# Predictions of a model fitted to DFT for known or invented materials (not first-principles results)

[ML-r²SCAN+rVV10] tetragonal Nb₃B₂(100) on top of hexagonal Nb₂AlC(0001) (remark: this method failed a lab check): separation work = 4.8 J m⁻²
[ML-r²SCAN+rVV10] cubic Li₂Te(111) on top of cubic YPt₃(110) (remark: this method failed a lab check): separation work = 1.8 J m⁻²
[ML-r²SCAN+rVV10] Fm-3m LiI(110) on C2/c Ta2O5(100) (remark: this method failed a lab check): separation work = 0.5 J m⁻²
[ML-r²SCAN+rVV10] cubic TiN(100) on top of rhombohedral CuInO₂(112̄0) (remark: this method failed a lab check): separation work = 1.6 J m⁻²